Surrogate-model predictions

At the estimated r2SCAN+rVV10 level, a film of NdB6(111) [Pm-3m] on Fe3O4(111) [Fd-3m] shows a work of separation of 2.55 J/m².